Ge₂Te₂H₄N₆O₇ (space group P1̄, triclinic) was studied in ML-r2SCAN+rVV10, where its mean electron mass equals 2.34 electron masses. Al4Ga2Co3Se3S9 (space group P1) was studied in ML-r2SCAN meta-GGA, where its mean electron mass equals 10.4 electron masses. Within ML-HSE06 with spin–orbit coupling, Cs₂MgTiS₄ (space group Cc, monoclinic) is found to have a mean electron mass of 3.3 electron masses. KTlMg₂F₆ (space group P4/mmm, tetragonal) was studied in ML-r2SCAN meta-GGA, where its mean electron mass equals 0.67 electron masses. Within ML-r2SCAN meta-GGA, EuRhF6 (space group Fm-3m) is found to have a mean electron mass of 17.0 electron masses. Within ML-r2SCAN meta-GGA, CsHgInF₆ (space group Imma, orthorhombic) is found to have a mean electron mass of 0.60 electron masses. Within ML-r2SCAN meta-GGA, Si₃BiO₄S₃ (space group Amm2, orthorhombic) is found to have a mean electron mass of 2.35 electron masses. C10H22I2OB2 (space group C2) was studied in ML-r2SCAN+rVV10, where its mean electron mass equals 3.3 electron masses. Within ML-r2SCAN meta-GGA, AgSc₅Se₈ (space group F4̄3m, cubic) is found to have a mean electron mass of 0.86 electron masses. Within ML-r2SCAN+rVV10, SbAs₃Te₆ (space group R3m, rhombohedral) is found to have a mean electron mass of 0.175 electron masses. Within ML-r2SCAN+rVV10, Cs₄Ba₂Ca₃Sn₃S₁₂ (space group P2/m, monoclinic) is found to have a mean electron mass of 0.82 electron masses. CsNaThSb₂F₁₂ (space group P4mm, tetragonal) was studied in ML-r2SCAN meta-GGA, where its mean electron mass equals 1.60 electron masses. C₃₂H₃₀Si₂ (space group P1̄, triclinic) was studied in ML-r2SCAN meta-GGA, where its mean electron mass equals 3.4 electron masses. Cd₃ZnCl₈ (space group R3̄m, rhombohedral) was studied in ML-r2SCAN+rVV10, where its mean electron mass equals 0.39 electron masses. Within ML-r2SCAN+rVV10, BaYLiTe₂S (space group Cmcm, orthorhombic) is found to have a mean electron mass of 0.44 electron masses. Ba₂GaSbS₅ (space group P1̄, triclinic) was studied in ML-r2SCAN+rVV10, where its mean electron mass equals 0.82 electron masses. Within ML-r2SCAN+rVV10, La₂YAlB₂O₁₄ (space group Ibam, orthorhombic) is found to have a mean electron mass of 5.3 electron masses. Within ML-r2SCAN meta-GGA, Li2TcO3 (space group C2/c) is found to have a mean electron mass of 6.8 electron masses. In₇Cu₂Si₈Mo₇O₄₆ (space group P4₂nm, tetragonal) was studied in ML-r2SCAN+U, where its mean electron mass equals 10.4 electron masses. SbO2 (space group Cc) was studied in ML-r2SCAN meta-GGA, where its mean electron mass equals 0.83 electron masses. Within ML-r2SCAN meta-GGA, BeMg₂InS₄ (space group C2/c, monoclinic) is found to have a mean electron mass of 1.05 electron masses. Within ML-r2SCAN meta-GGA, Cs₅Ca₂NdTeP₂O₁₄ (space group P3̄m1, trigonal) is found to have a mean electron mass of 0.89 electron masses. Within ML-r2SCAN meta-GGA, K2NaAgF6 (space group Fm-3m) is found to have a mean electron mass of 3.5 electron masses. Within ML-r2SCAN meta-GGA, Fr₂BaP₂O₆ (space group R3̄m, rhombohedral) is found to have a mean electron mass of 0.47 electron masses. C12H12F2O3S (space group P-1) was studied in ML-r2SCAN+rVV10, where its mean electron mass equals 7.5 electron masses. Within ML-r2SCAN meta-GGA, SrCaZnN₂ (space group C2/m, monoclinic) is found to have a mean electron mass of 0.30 electron masses. Within ML-r2SCAN+rVV10, K4BeAs2 (space group R-3m) is found to have a mean electron mass of 0.28 electron masses. TbGa15B4O29 (space group R32) was studied in ML-r2SCAN meta-GGA, where its mean electron mass equals 0.41 electron masses. K4Y2IClO12 (space group P-1) was studied in ML-r2SCAN meta-GGA, where its mean electron mass equals 0.84 electron masses. Within ML-r2SCAN+rVV10, C₁₆H₁₂F₃NO₂ (space group P1̄, triclinic) is found to have a mean electron mass of 7.8 electron masses. K₂PoTeO₆ (space group R3, rhombohedral) was studied in ML-r2SCAN meta-GGA, where its mean electron mass equals 0.68 electron masses. Cs3K2Hg5Sb5Se15 (space group C2/m) was studied in ML-r2SCAN+rVV10, where its mean electron mass equals 0.45 electron masses.